Estimated by a model fitted to DFT

Ir (001) on a Ti2N (110) (anti-rutile type) substrate was studied in ML-r2SCAN+rVV10 (remark: this method has passed no lab check, and failed one on pairs that react), where its ideal work of separation equals 5.18 J/m2.
MnPd (110) with a Ti6Ge5 (110) overlayer was studied in ML-r2SCAN+rVV10, where its ideal work of separation equals 3.2 J/m2.